Crystal, Space group, Theory, Result
orthorhombic Nd₃CuSi₃, Imm2, ML-r²SCAN, Young's modulus 125 GPa
orthorhombic BaYNaSe₃, Cmcm, ML-r2SCAN+rVV10, distance to the next valence band 0.009 eV